Predictions of a model fitted to DFT for materials that may not exist.

When amorphous Zr39Mo23B20Al18 oxide is calculated with ML-DFT (r2SCAN) (remark: a learned potential made the glass), the static dielectric constant is 13.7.
When amorphous Sn37As21Sb42 is calculated with ML-DFT (r2SCAN) (remark: a learned potential made the glass), the static dielectric constant is 34.1.
When Al$_{0.72}$Si$_{0.2}$Sc$_{0.08}$O$_{0.507}$N$_{0.729}$ glass is calculated with ML-DFT (r2SCAN) (remark: a learned potential made the glass), the static dielectric constant is 10.3.
When (HfO$_{2}$)$_{0.393}$(SiO$_{2}$)$_{0.38}$(Sc$_{2}$O$_{3}$)$_{0.141}$(Al$_{2}$O$_{3}$)$_{0.086}$ glass is calculated with ML-DFT (r2SCAN) (remark: a learned potential made the glass), the static dielectric constant is 11.7.